Machine-learning estimates, not calculations

ML-predicted r²SCAN+rVV10 gives a SrNbO3 (010) [Pnma]/Co2FeSi (110) [Fm-3m] stack a work of separation per unit area of 2.6 J/m2.
ML-predicted r²SCAN+rVV10 gives a MnGa (001) [P4/mmm]/LiI (100) [Fm-3m] stack (remark: this method failed a lab check: work of separation) a work of separation per unit area of 0.6 J/m2.
ML-predicted r²SCAN+rVV10 predicts that Pnma TlF3(010) on P-4m2 CdZnTe2(112) [zincblende (110)] has a work of separation per unit area of 0.9 J/m2.
ML-predicted r²SCAN+rVV10 gives a TiIr3 (111) [Pm-3m]/MoTe2 (0001) [P63/mmc] stack (remark: this method failed a lab check: work of separation) a work of separation per unit area of 1.6 J/m2.
ML-predicted r²SCAN+rVV10 gives C2/c Ba2ZnO3(001) on Pnma SrHfO3(010) a work of separation per unit area of 1.8 J/m2.
ML-predicted r²SCAN+rVV10 predicts that a WN (10-10) [P-6m2]/Co2MnSn (110) [Fm-3m] stack has a work of separation per unit area of 2.4 J/m2.
ML-predicted r²SCAN+rVV10 predicts that Fm-3m Al(100) on P63mc MgTe(10-10) (remark: this method failed a lab check: work of separation) has a work of separation per unit area of 0.5 J/m2.
ML-predicted r²SCAN+rVV10 gives a Ta2AlC (0001) [P63/mmc]/IrO2 (110) [P42/mnm] stack a work of separation per unit area of 5.1 J/m2.
ML-predicted r²SCAN+rVV10 gives a ScGe (001) [Cmcm]/La2BiO2 (101) [I4/mmm] stack a work of separation per unit area of 1.4 J/m2.
ML-predicted r²SCAN+rVV10 predicts that P63mc GaN(0001)A on Fd-3m C(111) has a work of separation per unit area of 4 J/m2.
ML-predicted r²SCAN+rVV10 gives P63/mmc AlTi4N3(0001) on Cmcm Ta3N5(001) (remark: this method failed a lab check: work of separation) a work of separation per unit area of 4.8 J/m2.
ML-predicted r²SCAN+rVV10 predicts that a Nb3Se4 (10-10) [P63/m]/NdN (100) [Fm-3m] stack (remark: this method failed a lab check: work of separation) has a work of separation per unit area of 1.2 J/m2.
ML-predicted r²SCAN+rVV10 gives Sr(001) on ZrO2(111) (baddeleyite structure) (remark: this method failed a lab check: a work of adhesion's change between two substrates) an interface separation energy of 0.8 J/m2.
ML-predicted r²SCAN+rVV10 predicts that an Al (100) [Fm-3m]/Ca2AsI (10-14) [R-3m] stack (remark: this method failed a lab check: work of separation) has a work of separation per unit area of 0.7 J/m2.
ML-predicted r²SCAN+rVV10 predicts that a Ho (10-11) [P63/mmc]/TmTl (110) [Pm-3m] stack has a work of separation per unit area of 2.1 J/m2.
ML-predicted r²SCAN+rVV10 gives a NbAs (001) [I41md]/Cr2AlC (0001) [P63/mmc] stack a work of separation per unit area of 5.1 J/m2.
ML-predicted r²SCAN+rVV10 gives a Pr (0001) [P63/mmc]/Ti2AlC (0001) [P63/mmc] stack a work of separation per unit area of 2.7 J/m2.
ML-predicted r²SCAN+rVV10 predicts that a ScB2 (0001) [P6/mmm]/Pt3Si (10-1) [C2/m] stack has a work of separation per unit area of 4.5 J/m2.
ML-predicted r²SCAN+rVV10 gives Fm-3m Au(111) on Pm-3m LuPd(111) a work of separation per unit area of 3.3 J/m2.
ML-predicted r²SCAN+rVV10 gives a KLaO2 (10-14) [R-3m]/RbAlF4 (001) [P4/mbm] stack a work of separation per unit area of 0.3 J/m2.
ML-predicted r²SCAN+rVV10 predicts that a NdZn (100) [Pm-3m]/YGa2 (0001) [P6/mmm] stack has a work of separation per unit area of 2.4 J/m2.
ML-predicted r²SCAN+rVV10 gives R-3 Mo3Te4(10-11) on R-3m Y2C(0001) a work of separation per unit area of 2.3 J/m2.
ML-predicted r²SCAN+rVV10 gives a Co2Si (100) [Pnma]/YbPd (110) [Pm-3m] stack a work of separation per unit area of 2.8 J/m2.
ML-predicted r²SCAN+rVV10 gives Ga (010)/Sc-terminated ScB2 (0001) (aluminium diboride structure) (remark: this method has passed no lab check, and failed one on pairs that react) an interface separation energy of 2.9 J/m2.
ML-predicted r²SCAN+rVV10 predicts that an Au (100) [Fm-3m]/Mo2C (101) [Pbcn] stack has a work of separation per unit area of 3.1 J/m2.
ML-predicted r²SCAN+rVV10 predicts that a PbS (111) [Fm-3m]/BaAgSb (0001) [P63/mmc] stack has a work of separation per unit area of 0.8 J/m2.
ML-predicted r²SCAN+rVV10 gives P63/mmc Zr(10-10) on I4/mmm Ba2ZrS4(001) (remark: this method failed a lab check: work of separation) a work of separation per unit area of 1.8 J/m2.
ML-predicted r²SCAN+rVV10 predicts that an YTaO4 (001) [P2/c]/PtO2 (100) [Pnnm] stack has a work of separation per unit area of 2 J/m2.
ML-predicted r²SCAN+rVV10 gives a Zr5Si3 (0001) [P63/mcm]/CoPt (101) [P4/mmm] stack a work of separation per unit area of 3.8 J/m2.
ML-predicted r²SCAN+rVV10 predicts that Nb (110)/Ga2O3 (11−20) (corundum structure) (remark: this method failed a lab check: a work of adhesion's change between two substrates) has an interface separation energy of 3.3 J/m2.
ML-predicted r²SCAN+rVV10 predicts that Pd(001) on Ti-ended Ti2SnC(0001) (211 MAX structure) (remark: this method has passed no lab check, and failed one on pairs that react) has an interface separation energy of 5.6 J/m2.
ML-predicted r²SCAN+rVV10 gives a Mo (100) [Im-3m]/Ba2PdF6 (100) [Cmce] stack (remark: this method failed a lab check: work of separation) a work of separation per unit area of 1.5 J/m2.